# Predictions of a model fitted to DFT for possibly hypothetical materials

When amorphous Zr-As-Sb (12 at.% As and 8 at.% Sb, balance Zr) is calculated with ML-r2SCAN+rVV10 (remark: a learned potential made the glass), the density is 6.57 g/cm³. We ran ML-r2SCAN on amorphous Co-B-Ga (10 at.% B and 6 at.% Ga, balance Co) (remark: a learned potential made the glass) and found that its density is 8.61 g/cm³.